Predictions of a model fitted to DFT for known or invented materials:

According to ML-r2SCAN meta-GGA, ScGa₂N₃ (Pmn2₁) has a static dielectric constant of 12. At the ML-r2SCAN meta-GGA level, non-crystalline Al₀.₅₂Si₀.₄₈O₀.₈₉N₀.₅₇ (remark: a learned potential made the glass) shows an estimated gap with tail states of 3.4 eV.